## Ge-Zr glass (41 at.% Zr, balance Ge)
ML-r²SCAN+rVV10 results
remark: a learned potential made the glass
formation energy: -0.52 eV atom⁻¹

## amorphous C46H54 at 1.698 g/cm³
ML-r²SCAN+rVV10 results
remark: a learned potential made the glass
formation energy: 0.04 eV atom⁻¹

## niobium titanium tantalum oxide glass (Nb0.48Ti0.27Ta0.25O2.365)
ML-r²SCAN+rVV10 results
remark: a learned potential made the glass
formation energy: -3.00 eV atom⁻¹

## amorphous P38Al22Ge21Sn19 oxide
ML-r²SCAN+rVV10 results
remark: a learned potential made the glass
formation energy: -2.28 eV atom⁻¹

## bismuth gallium titanium oxide glass (Bi0.6Ga0.22Ti0.18O1.59)
ML-r²SCAN+rVV10 results
remark: a learned potential made the glass
formation energy: -1.85 eV atom⁻¹

## Fe-P-Ta-Zr glass (6 at.% P, 6 at.% Ta and 4 at.% Zr, balance Fe)
ML-r2SCAN results
remark: a learned potential made the glass
formation energy: 0.03 eV atom⁻¹

## BAlON glass (29.1 at.% B, 13.7 at.% Al, 43.5 at.% O and 13.7 at.% N)
ML-r²SCAN+rVV10 results
remark: a learned potential made the glass
formation energy: -2.27 eV atom⁻¹

## silicon aluminum germanium oxide glass (Si0.69Al0.16Ge0.15O1.92)
ML-r²SCAN+rVV10 results
remark: a learned potential made the glass
formation energy: -2.79 eV atom⁻¹

## zinc tin germanium aluminum oxide glass (Zn0.45Sn0.2Ge0.18Al0.17O1.465)
ML-r²SCAN+rVV10 results
remark: a learned potential made the glass
formation energy: -1.93 eV atom⁻¹

## boron aluminum tin zinc oxide glass (B0.38Al0.36Sn0.16Zn0.1O1.53)
ML-r²SCAN+rVV10 results
remark: a learned potential made the glass
formation energy: -2.52 eV atom⁻¹

## Fe-B-Te glass (21 at.% B and 15 at.% Te, balance Fe)
ML-r2SCAN results
remark: a learned potential made the glass
formation energy: 0.09 eV atom⁻¹

## amorphous Sb30Ag2Se68
ML-r²SCAN+rVV10 results
remark: a learned potential made the glass
formation energy: -0.11 eV atom⁻¹

## Nb-S-Ge glass (35 at.% S and 29 at.% Ge, balance Nb)
ML-r²SCAN+rVV10 results
remark: a learned potential made the glass
formation energy: -0.48 eV atom⁻¹

## Fe-B-Si glass (24 at.% B and 12 at.% Si, balance Fe)
ML-r2SCAN results
remark: a learned potential made the glass
formation energy: -0.05 eV atom⁻¹

## amorphous Nb70Y30 oxide
ML-r²SCAN+rVV10 results
remark: a learned potential made the glass
formation energy: -3.16 eV atom⁻¹

## C-Co glass (11 at.% Co, balance C, 3.100 g/cc)
ML-r²SCAN+rVV10 results
remark: a learned potential made the glass
formation energy: 0.57 eV atom⁻¹